amorphous Si17Ge5Te38Se40; ML-r²SCAN+rVV10 (remark: a learned potential made the glass); volumetric mass density: 4.4 g/cc
AgIn₅S₈ (F4̄3m, cubic), Sn incorporated on the In sublattice; ML-r²SCAN with HSE06 band edges (remark: further charges may be stable); (0/+1) thermodynamic transition level above the valence band edge: 0.9 eV
KCaGdMo3O12 (C2); ML-r²SCAN+U (remark: without LO-TO splitting); highest Γ-point phonon frequency: 942 cm^-1
Fm3̄m ZrO₂(111)/F4̄3m BN(100) heterointerface; ML-r²SCAN+rVV10 with HSE06 band edges; VBO (ZrO₂ relative to BN): -1.7 eV
SrTiN₂ (R3̄m, rhombohedral); ML-r²SCAN; r2SCAN electronic dielectric constant: 11
P4̄m2 Ga₂AsP(100) [zincblende (110)]/C2/c LuNbO₄(010) heterointerface; ML-r²SCAN+rVV10 with HSE06 band edges; VBO (Ga₂AsP relative to LuNbO₄): 3.9 eV
ScAlTeO₆ (P3̄1c, trigonal), F incorporated on the O sublattice, in the growth limit that most favours this defect; ML-r²SCAN with HSE06 band edges (remark: further charges may be stable); E_form (E_F at midgap): 0.9 eV
CdGa₄As₄S (Cm, monoclinic); ML-HSE06; estimated electronic band gap: 1.4 eV
Na2WO2F4 (Pbcn); ML-r²SCAN and HSE06; ε(0): 5.6
Ba3AlO3NHF (Pnma); ML-PBEsol+U; high-frequency dielectric constant: 3.8
Mg₃Al₂Ti₃O₁₂ (P1, triclinic); ML-r²SCANh (remark: without LO-TO splitting); highest Γ-point phonon frequency: 821 cm^-1
C₈H₂₀N₄P₂S₂ (P2₁/c, monoclinic); ML-r²SCAN+rVV10; conduction-band effective mass: 3 m_e